Properties predicted by machine learning for real and hypothetical materials.

formula	space group	functional	N(E_F) including spin-orbit coupling [per eV per atom]
Hf2ZrIr4Ge4	Immm	ML-r²SCAN	0.455
Pt7CdGe2	I4/mmm	ML-r²SCAN	0.438